Estimates for ideal, clean interfaces

compound	functional	remark	work of separation [J/m²]
rhombohedral Sb<sub>2</sub>Te<sub>3</sub>(0001) on top of paraelectric BaAl<sub>2</sub>O<sub>4</sub>(0001)	ML-predicted r2SCAN+rVV10	-	0.42
Pm-3m BaMoO3(100) on I4/mmm TiGa3(112)	ML-predicted r2SCAN+rVV10	-	2.02
orthorhombic CaBr<sub>2</sub>(100) on top of β-TeO<sub>3</sub>(01-12)	ML-predicted r2SCAN+rVV10	-	1.02
monoclinic MoO<sub>2</sub>(100) on top of cubic ZrRh<sub>3</sub>(110)	ML-predicted r2SCAN+rVV10	-	2.25
Fm-3m TaC(100) on Pmn21 Cu2ZnSiS4(110)	ML-predicted r2SCAN+rVV10	this method failed a lab check: work of separation	0.76
hexagonal NiSb(0001) on top of orthorhombic BaCl<sub>2</sub>(001)	ML-predicted r2SCAN+rVV10	this method failed a lab check: work of separation	0.93
P-3m1 Sc2C(0001) on R-3 MnTiO3(01-12)	ML-predicted r2SCAN+rVV10	this method failed a lab check: work of separation	2.9
bcc Li(110) on top of fcc Cu(100)	ML-predicted r2SCAN+rVV10	-	2.05